{"formula": "SrBi2O4", "sg": "C2/m", "case": "La on Sr's site", "xc": "ML-r2SCAN with HSE06 band edges", "remark": "further charges may be stable", "E(0/+) - E_VBM [eV]": 3.59}
{"formula": "tetragonal AgIn2AsS2", "sg": "#119", "case": "substitutional zirconium on the indium site", "xc": "ML-DD-RSH-CAM", "remark": "further charges may be stable", "E(0/+) - E_VBM [eV]": 0.96}
{"formula": "orthorhombic Sc3O4Br", "sg": "#63", "case": "antisite bromine on the oxygen sublattice", "xc": "ML-HSE", "remark": "further charges may be stable", "E(0/+) - E_VBM [eV]": 4.72}
{"formula": "monoclinic Ca2As3", "sg": "#13", "case": "missing calcium atom", "xc": "ML-DD-RSH-CAM", "remark": "further charges may be stable", "E(0/+) - E_VBM [eV]": 0.19}
{"formula": "rhombohedral CdGa4As4Se", "sg": "#160", "case": "substitutional promethium on the cadmium site", "xc": "ML-HSE", "remark": "further charges may be stable; 4f levels left out", "E(0/+) - E_VBM [eV]": 1.12}
{"formula": "orthorhombic Sr3As4", "sg": "#43", "case": "substitutional silicon on the arsenic site", "xc": "ML-r2SCAN+rVV10 with HSE06 band edges", "remark": "further charges may be stable", "E(0/+) - E_VBM [eV]": 0.23}
{"formula": "monoclinic Zn2Be11S12", "sg": "#5", "case": "antisite sulfur on the beryllium sublattice", "xc": "ML-r2SCAN+rVV10 with HSE06 band edges", "remark": "further charges may be stable", "E(0/+) - E_VBM [eV]": 0.39}
{"formula": "Mg5Te4S", "sg": "Immm", "case": "F on Te's site", "xc": "ML-r2SCAN with HSE06 band edges", "remark": "further charges may be stable", "E(0/+) - E_VBM [eV]": 1.49}
{"formula": "tetragonal SrCuSeF", "sg": "#129", "case": "substitutional samarium on the copper site", "xc": "ML-HSE", "remark": "further charges may be stable; 4f levels left out", "E(0/+) - E_VBM [eV]": 1.79}
{"formula": "cubic Ag3NbS4", "sg": "#215", "case": "substitutional nitrogen on the sulfur site", "xc": "ML-r2SCAN+rVV10 with HSE06 band edges", "remark": "further charges may be stable", "E(0/+) - E_VBM [eV]": 0.16}
{"formula": "monoclinic ScGaTe2Se", "sg": "#5", "case": "lithium in an interstitial position", "xc": "ML-r2SCAN with HSE06 band edges", "remark": "further charges may be stable", "E(0/+) - E_VBM [eV]": 1.26}
{"formula": "Ho2CuB8O16", "sg": "Pbam", "case": "Cu vacancy", "xc": "ML-HSE", "remark": "further charges may be stable; 4f levels left out", "E(0/+) - E_VBM [eV]": 0.35}